Estimates from a network trained on simulations for known or invented materials (not calculations)

RbLi2GaO3 (Pmmn), Cr_Li center by ML-r2SCAN with HSE06 band edges (remark: further charges may be stable) → transition level above valence band (+1/0) 4.14 eV
EuSi2 contact to diamond(110) by ML-r2SCAN with HSE06 band edges (remark: this method failed a lab check) → electron barrier 4.11 eV
amorphous 35.1Al2O3·39.2GeO2·20.3HfO2·5.4TiO2 by ML-r2SCAN+rVV10 (remark: a learned potential made the glass) → Young's modulus 126 GPa
Ca2LaY3Zn2O16 (C222) by ML-DFT-r2SCAN → electronic permittivity 3.87
amorphous Al0.54Si0.34B0.12O0.684N0.657 by ML-r2SCAN+rVV10 (remark: a learned potential made the glass) → density 2.90 g/cm³
body-centered cubic Mo, silver dissolved at low concentration by ML-DFT-r2SCAN → heat of solution from its element 1.98 eV
MgNi9Zn2 (P4/mmm) by ML-DFT-r2SCAN → predicted band gap 0.00 eV
HfSiS4 (Cmmm), Hf_i center, under the most favorable growth conditions for the defect by ML-r2SCAN with HSE06 band edges (remark: further charges may be stable) → formation energy with Fermi level in mid gap -0.18 eV
Zr4NiC2N (R-3m) by ML-DFT-r2SCAN → phonon-limited resistivity at 300 K 48 μΩ cm
IrSe2 (Pnma) by ML-DFT-r2SCAN → static dielectric constant 20.4
Ca2MgSc2Cd2Ru (P4/mmm) by ML-DFT-r2SCAN → predicted band gap 0.00 eV
interface of Zn0.75Mg0.25S0.0625Te0.9375 with AlGaSb (68.75% Al), pseudomorphic on In0.9375Al0.0625As(001) by ML-HSE06 + spin-orbit coupling (remark: this method failed a lab check) → electron barrier from the first layer into the second -0.05 eV
TcBe4Si (F-43m) by ML-DFT-r2SCAN → shear modulus 129 GPa
stack of two HfF4 monolayers by ML-r2SCAN+rVV10 (remark: this method failed a lab check) → work of separation 0.476 J/m²
amorphous Mo85Nb15 oxide by ML-r2SCAN with HSE06's shift (remark: a learned potential made the glass; this method failed a lab check) → predicted Tauc gap 3.89 eV
amorphous As77La23 oxide by ML-DFT-HSE06 (remark: a learned potential made the glass) → predicted gap with tail states 4.67 eV